# Machine-learning estimates (not simulated directly)

formula & space group & case & method & remark & result \\
\hline
Ni(001) coating on Ga$_{2}$O$_{3}$(11$\bar{2}$0) (corundum type) & - & - & ML-r2SCAN+rVV10 & this method failed a lab check & W$_{sep}$ 2.01 J/m2 \\
CsBeP$_{3}$O$_{9}$ & P2$_{1}$2$_{1}$2$_{1}$ & - & ML-r2SCAN+rVV10 & - & bulk modulus 36.7 GPa \\
BaIn$_{4}$Ga$_{2}$ & Cmmm & (111) surface plane & an ML model of the study of adsorption in HSE06 (starting from r2SCAN+rVV10's structures) & - & energy of carbon adsorption with the Heyd–Scuseria–Ernzerhof (HSE06) functional 3.97 eV \\
amorphous Sb4Te82Se14 & - & - & ML-r2SCAN+rVV10 & a learned potential made the glass & formation energy per atom (E$_{form}$) 0.10 eV per atom \\
ordered ZnAs$_{0.5}$P$_{0.5}$ & Pca2$_{1}$ & (102) surface plane & an ML model of the study of adsorption in HSE06+D4 (starting from r2SCAN's structures) & - & energy change on sulfur adsorption using the HSE06 hybrid functional with Grimme's D4 dispersion -0.49 eV \\
SbAsS & Pnma & - & ML-r2SCAN & - & bulk modulus 19.7 GPa \\
Zr$_{5}$W & C2/m & - & ML-r2SCAN & - & estimated energy gap 0.00 eV \\
NdCr$_{19}$O$_{48}$ & R3 & (10$\bar{1}$4) surface plane & ML-r2SCAN+U & - & surface energy 0.60 J/m2 \\